Properties predicted by machine learning (not simulated directly).

ML-DFT-r2SCAN gives monoclinic gallium zirconium oxide (Ga<sub>2</sub>ZrO<sub>5</sub>) [C2/m] a r2SCAN electronic dielectric constant of 3.83.
ML-DFT-r2SCAN gives CdMoSeS3 [P63] a r2SCAN electronic dielectric constant of 7.49.
ML-r2SCAN+U and PBEsol+U gives trigonal magnesium manganese vanadium oxide (Mg<sub>4</sub>MnVO<sub>6</sub>) [P3<sub>1</sub>21] a low-frequency dielectric constant of 11.9.
ML-r2SCAN+rVV10 predicts that bilayer PdAsSe (remark: this method failed a lab check) has a reversible work of separation per unit interface area of 0.461 J m-2.
ML-DFT-r2SCAN gives the amorphous SiO<sub>2</sub>/HfO<sub>2</sub> interface modified by an oxide layer of 50 at.% Tb and 50 at.% Sn on a cation basis (remark: a learned potential made the glass; this method failed a lab check; the HfO2 is largely crystalline) a V<sub>t</sub> shift of -0.215 V.
ML-DFT-r2SCAN predicts that tetragonal FeRh<sub>2</sub>Sn<sub>2</sub>Y<sub>5</sub>Zn<sub>4</sub> [P4/nmm] has a bulk resistivity at room temperature of 76 μΩ·cm.
ML-r2SCAN+U predicts that tetragonal KSe<sub>7</sub>Si<sub>2</sub>U [P4/mbm] (remark: without LO-TO splitting) has an ω<sub>max</sub>(Γ) of 482 1/cm.
ML-r2SCAN+rVV10 gives amorphous 83La<sub>2</sub>O<sub>3</sub>–17Ga<sub>2</sub>O<sub>3</sub> (mol%) (remark: a learned potential made the glass) an elastic modulus (E) of 79 GPa.